ML-r²SCAN+rVV10 with HSE06 band edges gives ML PtTe₂ contacted by Au (111) (remark: this method failed a lab check) a Schottky barrier height for electrons of 0.7 eV.

ML-r²SCAN+rVV10 with HSE06 band edges gives ML PtTe₂ contacted by Ru (101̄0) (remark: this method failed a lab check) a Schottky barrier height for electrons of 1.1 eV.

ML-r²SCAN+rVV10 with HSE06 band edges predicts that ML WSe₂ contacted by Ru (0001) (remark: this method failed a lab check) has a Schottky barrier height for electrons of 0.8 eV.

ML-r²SCAN+rVV10 with HSE06 band edges gives ML PtTe₂ contacted by Sc (0001) (remark: this method failed a lab check) a Schottky barrier height for electrons of 1.0 eV.

ML-r²SCAN+rVV10 with HSE06 band edges predicts that monolayer WSSe (S side down) on Tl(0001) (remark: this method failed a lab check) has a Schottky barrier height for electrons of 0.2 eV.

ML-r²SCAN+rVV10 with HSE06 band edges predicts that ML GeS contacted by NbS₂ (remark: this method failed a lab check) has a Schottky barrier height for electrons of 2.2 eV.

ML-r²SCAN+rVV10 with HSE06 band edges predicts that ML MoTe₂ contacted by NiAl (110) (remark: this method failed a lab check) has a Schottky barrier height for electrons of 0.5 eV.

ML-r²SCAN+rVV10 with HSE06 band edges predicts that ML Bi₂Te₃ contacted by Pt (110) (remark: this method failed a lab check) has a Schottky barrier height for electrons of -0.4 eV.

ML-r²SCAN+rVV10 with HSE06 band edges gives ML TiS₃ contacted by VN (100) (remark: this method failed a lab check) a Schottky barrier height for electrons of 0.1 eV.

ML-r²SCAN+rVV10 with HSE06 band edges predicts that ML PtSe₂ contacted by VN (100) (remark: this method failed a lab check) has a Schottky barrier height for electrons of 0.5 eV.

ML-r²SCAN+rVV10 with HSE06 band edges predicts that ML PtTe₂ contacted by NbC (100) (remark: this method failed a lab check) has a Schottky barrier height for electrons of 0.5 eV.

ML-r²SCAN+rVV10 with HSE06 band edges gives ML Bi₂Se₃ contacted by ZrSiTe (remark: this method failed a lab check) a Schottky barrier height for electrons of -0.4 eV.

ML-r²SCAN+rVV10 with HSE06 band edges predicts that ML Bi₂Se₃ contacted by Sn (101) (remark: this method failed a lab check) has a Schottky barrier height for electrons of -0.8 eV.

ML-r²SCAN+rVV10 with HSE06 band edges predicts that ML GaTe contacted by CuZn (110) (remark: this method failed a lab check) has a Schottky barrier height for electrons of 0.6 eV.

ML-r²SCAN+rVV10 with HSE06 band edges predicts that ML ZrNCl contacted by Zn (101̄0) (remark: this method failed a lab check) has a Schottky barrier height for electrons of 0.2 eV.

ML-r²SCAN+rVV10 with HSE06 band edges predicts that ML WSe₂ contacted by Ni (110) (remark: this method failed a lab check) has a Schottky barrier height for electrons of 0.8 eV.